ML estimates for possibly hypothetical materials (not first-principles results):

ML-r2SCAN gives SnNb$_6$Se$_8$ [P$\bar{3}$, No. 147] an estimated band gap of 0.0 eV.
ML-r2SCAN+rVV10 gives C$_8$H$_8$HgN$_4$S$_2$ [Fdd2, No. 43] a ΔH$_f$ of 0.0 eV/atom.
ML-r2SCAN+rVV10 with HSE06 band edges predicts that the TlCl(110)/CaMg$_2$As$_2$(0001) heterointerface has a valence band offset of the film with respect to the substrate of -2.1 eV.
ML-r2SCAN gives Ba$_8$Sb$_{12}$OsRu$_3$ [Cm, No. 8] a room-temperature resistivity of 150 μΩ·cm.
ML-HSE06 predicts that Cl on Se's site in Ag2BeGeSe4 [I-4] (remark: further charges may be stable) has an E(0/+) - E$_{VBM}$ of 1.1 eV.
ML-r2SCAN predicts that LaNi3 on Si(001) has an interfacial energy of -0.9 J/m^2.
ML-r2SCAN+rVV10 with HSE06 band edges gives I-42d CuAlS2(103) on R-3c TeO3(01-12) a valence band offset of the film with respect to the substrate of 2.4 eV.
ML-PBEsol gives the (312) surface of IrGa$_4$Al [I4/mcm, No. 140] a WF of 4.3 eV.
ML-r2SCAN+rVV10 predicts that amorphous tin zinc lanthanum hafnium oxide (Zn/(Sn+Zn+La+Hf) = 0.28, La/(Sn+Zn+La+Hf) = 0.07, Hf/(Sn+Zn+La+Hf) = 0.06) (remark: a learned potential made the glass) has a Young's modulus E of 118 GPa.
ML-r2SCAN+rVV10 with HSE06 band edges gives a NbSe$_3$(001) contact on BaAgP(0001) (remark: this method failed a lab check) an n-type Schottky barrier of 0.9 eV.
an ML model of a dielectric-dependent hybrid + spin-orbit coupling predicts that the BaSnO$_3$/Bi$_{0.5}$La$_{0.5}$LuO$_3$ heterojunction, coherently strained to (001)-oriented YInO$_3$ (remark: this method failed a lab check) has a conduction band offset of the second layer with respect to the first layer of 2.2 eV.
ML-r2SCAN predicts that amorphous Ag-S-Se-As (13 at.% S, 10 at.% Se and 6 at.% As, balance Ag) (remark: a learned potential made the glass) has a low-frequency dielectric constant of 20.
ML-r2SCAN predicts that Sc$_2$RhPt [Fm$\bar{3}$m, No. 225] has a bulk elastic modulus of 151 GPa.
ML-r2SCAN+U predicts that the (11$\bar{1}$) surface of InSbO$_4$ [P2$_1$/c, No. 14] (from the bulk band edges) has an ionisation energy of 8.0 eV.
ML-r2SCAN on a learned potential's paths predicts that migration of the Th interstitial in ThTcNi$_2$Ge$_4$ [Pn$\bar{3}$, No. 201] (path: the easiest) has an activation energy for migration of 1.4 eV.
ML-r2SCAN predicts that Ni13Pt8Si2Pd6 [Fm-3m] has a modulus of rigidity (G) of 75 GPa.
ML-PBEsol predicts that Ti$_9$C$_6$As$_4$ [P$\bar{3}$m1, No. 164] has an estimated band gap of 0.0 eV.
ML-r2SCANh predicts that Cs$_2$Ge$_2$Se$_5$ [C2/c, No. 15] has a high-frequency dielectric constant of 4.2.
ML-r2SCAN+rVV10 with HSE06 band edges gives interstitial Se in Ba5SeS4 [R3m] (in the growth that favours it most) (remark: further charges may be stable) a defect formation energy with E$_F$ halfway between the VBM and CBM of 1.5 eV.
ML-HSE06 predicts that RbSrF3 [Pm-3m] has an estimated band gap of 7.8 eV.
ML-HSE06 gives BiSnO$_2$Br [I4mm, No. 107] an estimated band gap of 2.0 eV.
ML-r2SCAN gives K$_6$LiBe$_2$ReH$_{16}$ [P2$_1$/c, No. 14] a ΔH$_f$ of -0.3 eV/atom.
ML-r2SCAN gives Ti$_3$NbB$_4$ [Amm2, No. 38] a modulus of rigidity (G) of 197 GPa.
ML-r2SCAN+rVV10 predicts that C18H14Sn4 [I4/mmm] has an electron band mass of 1.0 mₑ.